formula & method & remark & ideal work of separation [J m-2] \\
\hline
V (110)–V$_{2}$O$_{5}$ (001) (shcherbinaite structure) interface & ML-r2SCAN+rVV10 & this method failed a lab check & 4.07 \\
Cr (110)–Ta$_{2}$C (01$\bar{1}$2) (anti-CdI2 structure) interface & ML-r2SCAN+rVV10 & this method failed a lab check & 3.74 \\
V (110)–In$_{2}$O$_{3}$ (0001) (corundum structure) interface & ML-r2SCAN+rVV10 & this method failed a lab check & 3.09 \\
Cu(001) on RhSi(110) (FeSi structure) & ML-r2SCAN+rVV10 & this method failed a lab check & 3.00 \\
Sb (0001)–Hf-terminated SrHfO$_{3}$ (101) (orthorhombic perovskite structure) interface & ML-r2SCAN+rVV10 & this method failed a lab check & 0.44 \\
Sn (100)–B-terminated ZrB$_{2}$ (0001) (aluminium diboride structure) interface & ML-r2SCAN+rVV10 & this method failed a lab check & 2.45 \\
Ga (010)–Sr-terminated SrMoO$_{3}$ (001) (cubic perovskite structure) interface & ML-r2SCAN+rVV10 & this method failed a lab check & 1.13 \\
Pd(001) on TiN(110) (rock salt structure) & ML-r2SCAN+rVV10 & this method failed a lab check & 3.56 \\
Bi(0001) on Ta2Si(112) (CuAl2 structure) & ML-r2SCAN+rVV10 & this method failed a lab check & 1.59 \\
TiAl (101)–MoN-terminated MoN (11$\bar{2}$0) (δ-MoN structure) interface & ML-r2SCAN+rVV10 & this method failed a lab check & 4.06 \\
Cu (111)–LaScO$_{3}$ (010) (orthorhombic perovskite structure) interface & ML-r2SCAN+rVV10 & this method failed a lab check & 1.24 \\
Tl (0001)–CaTiO$_{3}$ (001) (orthorhombic perovskite structure) interface & ML-r2SCAN+rVV10 & this method failed a lab check & 0.52 \\
Na (110)–ZrSiO$_{4}$ (100) (zircon structure) interface & ML-r2SCAN+rVV10 & this method failed a lab check & 0.70 \\
Mo (110)–B-terminated NbB$_{2}$ (0001) (aluminium diboride structure) interface & ML-r2SCAN+rVV10 & this method failed a lab check & 5.53 \\
Pd (001)–B-terminated HfB$_{2}$ (0001) (aluminium diboride structure) interface & ML-r2SCAN+rVV10 & this method failed a lab check & 4.83 \\
CoAl (110)–NiSi$_{2}$ (110) (fluorite structure) interface & ML-r2SCAN+rVV10 & this method failed a lab check & 3.39 \\